Values estimated by a neural network for materials that may not exist (not simulated directly).

Calculations on Zn3GeSe2O3 in C2 with ML-r2SCAN+rVV10 yield a bulk modulus of 83 GPa.

With ML-r2SCAN, we obtain for Lu2Br2O7 in Fd-3m a bulk modulus of 145 GPa.

Calculations on InS2SeY in Pm, no. 6 with ML-r2SCAN yield a bulk modulus of 30 GPa.

With ML-r2SCAN, we obtain for Al6GaHf2 in C2/m, no. 12 a bulk modulus of 111 GPa.